At the ML-HSE06 level, Rb2LiRhF6 in Fm-3m shows an estimated band-gap energy of 4.44 eV. According to ML-r2SCAN, La/GaSb (110) has an areal energy density of the interface of -3.39 J m-2. At the ML-r2SCAN level, a dilute Cu solute in Cr in Im-3m shows a dissolution energy from the elemental solute of 0.90 eV. According to ML-r2SCAN+rVV10, a-TeS (atomic ratio Te:S = 26:74) (remark: a learned potential made the glass) has a modulus of elasticity of 13.0 GPa. According to ML-r2SCAN+U+rVV10, Tl3Sb2Cl9 in P63/mmc has a B0 of 18.8 GPa. At the ML-r2SCAN+rVV10 level, the neutral As vacancy (VAs) in ordered Mg0.5Zn0.5SiAs2 in I-4 (arsenic-rich environment) shows a formation energy E_f of 3.02 eV. At the ML-r2SCAN level, the (001) surface of Be2GeS4 in P4122 shows an ionization potential (IP) of 6.19 eV. At the ML-HSE06 level, PbMg3S4 in Pm-3m shows an estimated band-gap energy of 0.79 eV. At the ML-r2SCAN level, an amorphous SiO2/HfO2 gate stack with 75% Ta–25% Ce oxide dipole layer (remark: a learned potential made the glass; this method failed a lab check; the HfO2 is largely crystalline) shows a Vth change of -0.384 V. At the ML-r2SCAN level, ZrIn2S5 in Pnma shows a B0 of 64 GPa. At the ML-r2SCAN level, ordered Na0.5Li1.5O in Ibam shows a static k value of 7.7. According to ML-r2SCAN, Co3GaO4 in I-42m has a shear modulus G of 38.3 GPa. At the ML-r2SCAN+rVV10 level, I-43d Cu15Si4(110) on R-3 BaSnF6(11-20) (remark: this method failed a lab check) shows a work of separation per unit area of 0.51 J m-2. At the ML-r2SCAN+rVV10 with HSE06 band edges level, the BeO (10-10) [P63mc]/CaZrO3 (001) [Pnma] interface, fit 3 shows a valence band offset (film relative to the substrate) of -0.25 eV. According to ML-r2SCAN, Pd in the Ti matrix (T = 500 K) has a free energy of grain boundary segregation of -0.33 eV. At the ML model of a learned potential level, a-Si–Al–O–N (22.1 at.% Si, 17.4 at.% Al, 41.2 at.% O and 19.4 at.% N) shows a mass density of 2.75 g/cc. According to ML-r2SCAN+rVV10 with HSE06 band edges, Ca on Ga's site in GaP in P63mc (remark: further charges may be stable) has an acceptor ionization energy (0/1-) of 0.16 eV. According to ML-HSE06, Ta3TiO6 in R-3 (remark: without LO-TO splitting) has a highest Γ-point phonon frequency of 769 cm^-1. According to ML-RPBE, a (001) slab of Hf8N5 in P-4m2 has a RPBE Ead(OH) of -1.61 eV. At the ML-r2SCAN level, Ba in the Ag matrix (T = 700 K) shows a free energy of grain boundary segregation of -1.33 eV. According to ML-r2SCAN+rVV10, the Co (0001)/ML α-In2Se3 (tetrahedral In down) contact has an unrelaxed W_sep of 2.00 J m-2. At the ML-r2SCAN+rVV10 level, a-Hf–Zr–Ba–O–N (19.9 at.% Hf, 12.8 at.% Zr, 2.8 at.% Ba, 57.4 at.% O and 7.1 at.% N) (remark: a learned potential made the glass) shows a mass density of 7.69 g/cc. According to ML-r2SCAN, Ga3RuNb in Pm-3m has a shear modulus G of 66 GPa. According to an ML model of a learned potential, a-Si–Al–Ta–O (28.1 at.% Si, 4.4 at.% Al, 1.4 at.% Ta and 66.2 at.% O) has a mass density of 2.42 g/cc. At the ML-r2SCAN+U level, the neutral O vacancy (VO) in LiCaSr4Cr4Si5O24As in C2 (oxygen-rich environment) shows a formation energy E_f of 2.72 eV. At the ML-r2SCAN level, the interface between Sr3Hf and amorphous HfSiO4 (remark: a learned potential made the glass; this method failed a lab check) shows an eWF of 3.64 eV. At the ML-HSE06 level, a substitutional Al impurity at the Si site (AlSi) in BeSiAsP in I212121 (remark: further charges may be stable) shows an acceptor ionization energy (0/1-) of 0.05 eV. According to ML-r2SCAN, the (101) surface of BeCd2Te3 in Cc has a surface energy γ of 0.30 J m-2. According to ML-r2SCAN+rVV10 with HSE06 band edges, N on Te's site in BaTeS3 in Pnma (remark: further charges may be stable) has an acceptor ionization energy (0/1-) of 1.22 eV. At the ML-r2SCAN level, Er/β-Ga2O3 (100) shows an areal energy density of the interface of -6.94 J m-2. At the ML-PBEsol level, NiTi3Ge2N in Imm2 shows an electrical resistivity at 300 K of 85 μΩ-cm. At the ML-r2SCAN+rVV10 level, Te2Cl in Cm shows a B0 of 19.7 GPa.